amorphous Sc$_{2}$O$_{3}$-doped SiO$_{2}$ (8.7 mol% Sc$_{2}$O$_{3}$)
functional: an ML model of a learned potential
volumetric mass density: 2.34 g/cm^3

amorphous Se$_{32}$As$_{31}$S$_{20}$Ge$_{17}$
functional: an ML model of a learned potential
volumetric mass density: 3.80 g/cm^3

amorphous As48Ge4Se48
functional: an ML model of a learned potential
volumetric mass density: 4.26 g/cm^3

amorphous SiO$_{2}$-TiO$_{2}$-Ta$_{2}$O$_{5}$ (molar ratio 62.3:28.4:9.3)
functional: an ML model of a learned potential
volumetric mass density: 3.36 g/cm^3

amorphous Sb10Te90
functional: an ML model of a learned potential
volumetric mass density: 6.02 g/cm^3

amorphous Si40Mg37Al15Ta8 oxide
functional: an ML model of a learned potential
volumetric mass density: 3.18 g/cm^3

amorphous S$_{58}$Sb$_{20}$Se$_{13}$As$_{6}$Al$_{3}$
functional: an ML model of a learned potential
volumetric mass density: 3.63 g/cm^3

amorphous La40Si35Ta25 oxide
functional: an ML model of a learned potential
volumetric mass density: 5.49 g/cm^3

amorphous Si$_{0.66}$La$_{0.34}$O$_{1.33}$N$_{0.33}$
functional: an ML model of a learned potential
volumetric mass density: 4.04 g/cm^3

amorphous Ge30Si20Se50
functional: an ML model of a learned potential
volumetric mass density: 3.91 g/cm^3

amorphous As26Sb19Ge7Te40Se8
functional: an ML model of a learned potential
volumetric mass density: 5.44 g/cm^3

amorphous La$_{2}$O$_{3}$-Al$_{2}$O$_{3}$-SiO$_{2}$ (molar ratio 50.4:20.5:29.1)
functional: an ML model of a learned potential
volumetric mass density: 5.03 g/cm^3